Every entry in this file is a machine-learned estimate of what the listed functional would return, not a calculated or measured result. Some random noise has been added.

Estimated neutral-interstitial binding energy for the vacancy-centred Te4V cluster in diamond-cubic germanium (Fd-3m) with an extra F atom between lattice sites attached (ML-estimated HSE06): about 1.12 eV.
Turning to the vacancy-centred Sb2Si2V cluster in diamond-cubic Ge (Fd-3m), the ML-estimated HSE06 total complex binding energy (summed formation energies of the neutral constituents minus that of the neutral cluster) amounts to 2.71 eV.
Here the complex binding energy (positive = bound) for neutral pair from neutral constituents for the Naᵢ–P_Ge center in zinc-blende SiGe (alloy with ordered site occupancy) is given by ML-estimated HSE06 as about 0.53 eV.
For Nb on Si's site next to interstitial Au in diamond cubic Si (Fd-3m), the binding energy E_b (neutral pair from neutral constituents, positive means attraction) at the ML-estimated HSE06 level of theory is 3.46 eV.
In this work, the pair binding energy (neutral pair from neutral constituents, > 0 is attractive) for Bi at the Si position adjacent to Mg at the Si position in zincblende Si0.5Ge0.5 (an ordered alloy) at the ML-estimated HSE06 level is 1.2 eV.
The table lists the ML-estimated HSE06 interstitial-to-cluster binding energy for an extra C atom between lattice sites trapped by a monovacancy with two In substituted in its first shell in diamond cubic Si (remark: all defects neutral) as 4.34 eV.
In the ML-estimated HSE06 description of the complex formed when interstitial Na joins the vacancy-dopant cluster N4V in diamond-cubic germanium (Fd-3m, #227), the neutral-interstitial binding energy is 3.6 eV.
For Crᵢ-Hf_Si in diamond cubic silicon (Fd3̄m, No. 227), the pair binding energy for neutral defects (isolated defects minus complex) expected from ML-estimated HSE06 is 1.4 eV.
ML-estimated HSE06 E_bind (neutral defects, positive if bound) for an Ag_Si-Zr_Si pair in Si: 1.17 eV.
Note on Zr at an interstitial site attached to a single Zn3V defect in elemental silicon-I: neutral-interstitial binding energy with ML-estimated HSE06 is 2.3 eV.
